At the ML-r²SCAN with HSE06's shift level, Zr0.74Y0.18Sr0.08O1.83 glass (remark: a learned potential made the glass; this method failed a lab check) shows a predicted Tauc gap of 5.20 eV. According to ML-r²SCAN, Cd3Mn14Hf7TeO48 in P2_1 has a predicted band gap of 1.03 eV. At the ML model of a dielectric-dependent hybrid + SOC level, the junction between KNbO3 and KxAg1−xTaO3 (x = 0.5), pseudomorphic on La0.5Bi0.5In0.5Y0.5O3(001) (remark: this method failed a lab check) shows an electron barrier from the first layer into the second of 0.66 eV. At the ML-r²SCAN+rVV10 level, 2L-OP2 (remark: this method failed a lab check) shows a work of separation of 0.263 J/m². According to ML-r²SCAN+rVV10 with HSE06 band edges, Pm-3m FeNi3(110) on Pm-3m TlCl(100) (remark: this method failed a lab check) has an electron barrier of 0.35 eV. According to ML-r²SCAN+rVV10 with HSE06 band edges, a film of orthorhombic CaAg(010) on zircon-type HfSiO4(110) (remark: this method failed a lab check) has an electron barrier of 1.45 eV. At the ML-r²SCAN level, YZr on an a-Al2O3 substrate, with 4.5 interfacial O atoms per nm² (remark: a learned potential made the glass) shows a unrelaxed work of separation of 3.24 J/m². According to ML-r²SCAN with hybrid band edges, a-Y0.9Ga0.1O1.5/Ge (remark: a learned potential made the glass; this method failed a lab check) has an electron barrier of 2.37 eV. At the ML-r²SCAN+rVV10 level, Ga2InCsCl8 in P-3 shows a hole mass of 4.7 m_e. At the ML-r²SCAN+rVV10 level, the (10-1) surface of RbB5O7(OH)2·H2O in P21/c (from the bulk band edges) shows an ionization potential of 7.54 eV. According to ML-r²SCAN, Al0.71Bi0.29Ox glass (remark: a learned potential made the glass) has a static dielectric constant of 13.3. According to ML-r²SCAN+rVV10, orthorhombic SnS(100) on a trigonal SrMg2N2(0001) substrate (remark: this method failed a lab check) has a work of separation of 0.76 J/m². At the ML-DD-RSH-CAM with spin-orbit coupling level, TaFrO2 in Pbcn shows a predicted band gap of 2.03 eV. At the ML-r²SCANh level, Nb3Li3OS2F12 in C2 (remark: without LO-TO splitting) shows a highest zone-center phonon frequency of 918 cm⁻¹. At the ML-r²SCAN with HSE06's shift level, amorphous Al81B19 oxide (remark: a learned potential made the glass; this method failed a lab check) shows a predicted Tauc gap of 5.92 eV. According to ML-HSE06, La2BaO2 in I4/mmm has a predicted band gap of 0.00 eV. At the ML-r²SCAN+rVV10 level, C-Se glass (25 at.% Se, balance C, 2.266 g/cm3) (remark: a learned potential made the glass) shows a formation energy of 0.40 eV/atom. According to ML-r²SCAN, Ga7Cs3Se12 in Cm has a mean lattice thermal conductivity with one isotope of each element at 300 K by the Boltzmann equation in r2SCAN of 0.57 W/(m K). At the ML-r²SCAN level, a (201)-oriented PdRh4Ti5 surface in Pmmm shows a surface energy of 1.91 J/m². At the ML-r²SCAN level, the (10-10) surface of AgGa in P-6m2 shows an adsorption energy of CO by r2SCAN of -0.24 eV. At the ML-HSE06 level, silicon yttrium aluminum oxynitride glass (Si0.54Y0.24Al0.22O1.615N0.103) (remark: a learned potential made the glass) shows a predicted gap with tail states of 5.16 eV. According to ML-HSE06, amorphous Mg47Al28Ta25 oxide (remark: a learned potential made the glass) has a predicted gap with tail states of 5.07 eV. According to ML-r²SCAN with HSE06's shift, Se0.58Sb0.26S0.09As0.07 glass (remark: a learned potential made the glass; this method failed a lab check) has a predicted Tauc gap of 1.33 eV. At the ML model of a learned potential level, Si0.64Y0.3Al0.06O1.82 glass shows a density of 3.15 g/cm³.